{"compound": "Rb2BaH4", "space_group": "I-42d", "method": "ML-DFT (r2SCAN)", "compression modulus [GPa]": 16.5}
{"compound": "single-layer MoSSe (S side down) on an Al (100) electrode", "method": "ML-r2SCAN+rVV10 with HSE06 band edges", "remark": "this method failed a lab check", "Schottky barrier Φ_n [eV]": 0.39}
{"compound": "AuOsCl₆", "space_group": "#12", "method": "ML-hybrid DFT (HSE06)", "estimated band gap E_g [eV]": 1.28}
{"compound": "V₂AlC/AlN (0001) interface", "method": "ML-r2SCAN with HSE06 band edges", "remark": "this method failed a lab check", "Schottky barrier Φ_n [eV]": 2.61}
{"compound": "Zr5Tl4C4", "space_group": "P-3m1", "method": "ML-r2SCAN, quasi-harmonic to first order", "mean linear thermal expansion coefficient at 300 K from r2SCAN [ppm/K]": 10.4}
{"compound": "NiP/BeTe (110) interface", "method": "ML-DFT (r2SCAN)", "specific interfacial energy [J/m2]": 1.32}
{"compound": "SrGaBS₄", "space_group": "#125", "system": "Ga-on-B antisite (Ga_B)", "method": "ML-r2SCAN with HSE06 band edges", "remark": "further charges may be stable", "(0/+) donor level above the valence band [eV]": 0.07}
{"compound": "(211)-oriented La₃Pt₂ surface", "space_group": "#127", "method": "ML-DFT (r2SCAN)", "E_vac − E_F [eV]": 2.77}
{"compound": "CaTa₈O₁₈F₆", "space_group": "#47", "system": "interstitial H atom (Hᵢ), optimal growth conditions for forming the defect", "method": "ML-r2SCAN with HSE06 band edges", "remark": "further charges may be stable", "formation energy with the Fermi level at midgap [eV]": -0.44}
{"compound": "MoO₂ (010)/NiAl (110) interface", "method": "ML-r2SCAN+rVV10", "remark": "this method failed a lab check", "interfacial work of separation [J/m2]": 1.53}
{"compound": "glassy Sn₀.₂₃Se₀.₇₇", "method": "ML-r2SCAN+rVV10", "remark": "a learned potential made the glass", "mass density ρ_m [g/cm³]": 4.71}
{"compound": "Ti₇Ga₃", "space_group": "#12", "method": "ML-DFT (r2SCAN)", "formation enthalpy [eV per atom]": -0.37}
{"compound": "Li2CaCeS4", "space_group": "P2/m", "method": "ML-r2SCAN and r2SCAN+rVV10", "total (electronic + ionic) dielectric constant": 20.3}
{"compound": "glassy In₀.₂Ge₀.₂₂Se₀.₅₈", "method": "ML-r2SCAN+rVV10", "remark": "a learned potential made the glass", "E-modulus [GPa]": 28.9}
{"compound": "rhombohedral Bi₂GeTe₄ (0001)/cubic Gd₂O₃ (110) heterojunction", "method": "ML-r2SCAN+rVV10 with HSE06 band edges", "remark": "4f levels left out", "band offset VBM(Bi₂GeTe₄) − VBM(Gd₂O₃) [eV]": 1.18}
{"compound": "Y2As2SeS3O2", "space_group": "C2/m", "system": "(001) surface", "method": "ML-DFT (r2SCAN)", "surface formation energy [J/m2]": 0.15}
{"compound": "BaSrY₂S₅", "space_group": "#55", "method": "ML-r2SCAN and HSE06", "total (electronic + ionic) dielectric constant": 14.4}
{"compound": "In₀.₁₂₅Ga₀.₈₇₅As₀.₁₈₇₅Sb₀.₈₁₂₅/AlSb heterojunction on a (110) InAs substrate", "method": "ML-HSE06 + spin-orbit coupling", "remark": "this method failed a lab check", "band offset VBM(In₀.₁₂₅Ga₀.₈₇₅As₀.₁₈₇₅Sb₀.₈₁₂₅) − VBM(AlSb) [eV]": 0.34}
{"compound": "(0001)-oriented YbAgAl₂ surface", "space_group": "#166", "method": "ML-DFT (r2SCAN)", "E_vac − E_F [eV]": 3.14}
{"compound": "trigonal Ta₂C (011̄1)/hexagonal MoSe₂ (0001) interface", "method": "ML-r2SCAN+rVV10 with HSE06 band edges", "remark": "this method failed a lab check", "Schottky barrier Φ_n [eV]": 0.51}
{"compound": "(011̄2)-oriented gallium orthoniobate surface", "space_group": "#152", "method": "ML-DFT (r2SCAN)", "IP [eV]": 7.98}
{"compound": "Ag₄CuSn₃Se₈", "space_group": "#12", "method": "ML-rev-vdW-DF2", "formation enthalpy [eV per atom]": -0.23}
{"compound": "RaSnTeO₆", "space_group": "#149", "method": "ML-DFT (r2SCAN)", "effective mass (holes) [m₀]": 4.5}
{"compound": "(111)-oriented Y₅ScMg₆ surface", "space_group": "#65", "method": "ML-DFT (r2SCAN)", "surface formation energy [J/m2]": 1.13}